Estimates, from a fitted model

Columns: ML-estimated polycrystalline bulk modulus [GPa]; ML-estimated volume per atom [Å^3]; ML-estimated Debye temperature θ_D [kelvin]; ML-estimated shear modulus [GPa]
CeBi2Ag is 62, 27, 173, 26
Mg0.1038In0.5882Pd0.848Au0.46 is 134, 17.1, 214, 37
Zr2Ta6Se19 is 41.3, 23, 192, 24
CoNiFeAl is 176, 11.8, 450, 73
GdZn5Ni is 89, 16.3, 311, 46
GdYSi is 63, 26, 286, 42
OsBr4 (osmium tetrabromide) is 13.0, 29, 121, 7.4
Zr3SiTe4Se4 is 33.6, 27, 191, 19